Estimates from a network trained on simulations for materials that may not exist (not first-principles results)

When Im-3m Li(110) on Pmn21 Cu2MgSiSe4(110) is calculated with ML-r2SCAN+rVV10 (remark: this method failed a lab check), the work of separation is 1.02 J m⁻².

We ran ML-r2SCAN+rVV10 on tetragonal AgGaS2 (110) with a monoclinic In6S7 (001) overlayer (remark: this method failed a lab check) and found that its work of separation is 0.58 J m⁻².

We ran ML-r2SCAN+rVV10 on P41212 Ti5Si4(001) on I-42m Cu2CdSiTe4(001) (remark: this method failed a lab check) and found that its work of separation is 1.96 J m⁻².

We ran ML-r2SCAN+rVV10 on Im-3m Mo(110) on P6/mmm ThNi2(10-10) (remark: this method failed a lab check) and found that its work of separation is 4.91 J m⁻².

When P-4m2 AlInP2(100) [zincblende (110)] on P63/mmc MoTe2(0001) is calculated with ML-r2SCAN+rVV10 (remark: this method failed a lab check), the work of separation is 0.28 J m⁻².

We ran ML-r2SCAN+rVV10 on Pm-3m BaMoO3(111) on Pm-3m Cu3Au(110) (remark: this method failed a lab check) and found that its work of separation is 2.57 J m⁻².

When Fd-3m Si(100) on C2221 BaNb2O6(001) is calculated with ML-r2SCAN+rVV10 (remark: this method failed a lab check), the work of separation is 1.36 J m⁻².

We ran ML-r2SCAN+rVV10 on ScFeP2 (112) [P-4m2] [zincblende (110)] with a cubic Laves phase ZrW2 (100) overlayer (remark: this method failed a lab check) and found that its work of separation is 4.03 J m⁻².